Estimated by a model fitted to DFT

Task: estimate the ML-predicted HSE06 result for Mo on Hf's site next to a vacancy of O in HfO2 (space group Pca21).
Answer: E_bind (energy cost of separating the pair) for Mo_Hf[0] + Vac_O[+] → (Mo_Hf-Vac_O)[+] 0.61 eV

Q: What does ML-HSE06 give for a Lu_Si-Li_Si pair in quartz (silica) (space group P3221)?
A: The E_bind (energy cost of separating the pair) for Li_Si[+] + Lu_Si[0] → (Li_Si-Lu_Si)[+] is 3.02 eV.

Task: estimate the ML-HSE06 result for an O_Se-B_W pair in 2H-tungsten diselenide.
Answer: E_bind (energy cost of separating the pair) for B_W[0] + O_Se[0] → (B_W-O_Se)[0] 0.07 eV

Q: What does estimated HSE06 give for a Mn_i-C_Al pair in w-aluminum nitride (remark: shallow levels aren't counted)?
A: The trap level Et − Ev (3+/2+) is 1.13 eV.

Task: estimate the ML-estimated r2SCAN result for Nb migration by the interstitial mechanism in CdTe (space group F-43m) (zinc-blende, charge +2).
Answer: migration barrier 1.15 eV

Q: What does estimated HSE06 give for Ca on Ga's site next to Zn on Ga's site in zinc-blende GaAs (space group F-43m)?
A: The E_bind (energy cost of separating the pair) for Ca_Ga[-] + Zn_Ga[-] → (Ca_Ga-Zn_Ga)[2-] is -0.29 eV.

Task: estimate the ML-estimated HSE06 result for an Y_Zn-Sn_Zn pair in zincite (zinc oxide).
Answer: E_bind (energy cost of separating the pair) for Sn_Zn[2+] + Y_Zn[+] → (Sn_Zn-Y_Zn)[3+] -0.84 eV

Q: What does surrogate HSE06 give for a Zn_Ge-Ga_Ge pair in diamond-cubic germanium?
A: The E_bind (energy cost of separating the pair) for neutral pair from neutral constituents is -0.11 eV.

Q: What does surrogate HSE06 give for the S–vacancy pair moving on the Si sublattice in 4H-silicon carbide (neutral)?
A: The migration barrier is 5.52 eV.

Task: estimate the ML-estimated HSE06 result for a Pd_Si-Be_Ge pair in zinc-blende Si0.5Ge0.5 (ordered alloy).
Answer: E_bind (energy cost of separating the pair) for Be_Ge[2-] + Pd_Si[+] + h⁺ → (Be_Ge-Pd_Si)[0] 1.13 eV

Task: estimate the ML-HSE06 result for a Mo_Ga-Li_Ga pair in β-gallium oxide.
Answer: E_bind (energy cost of separating the pair) for Li_Ga[2-] + Mo_Ga[0] → (Li_Ga-Mo_Ga)[2-] 0.11 eV

Task: estimate the surrogate HSE06 result for C on B's site next to Ge on B's site in BN (space group F-43m) (remark: shallow levels aren't counted).
Answer: trap level Et − Ev (0/2-) 5.71 eV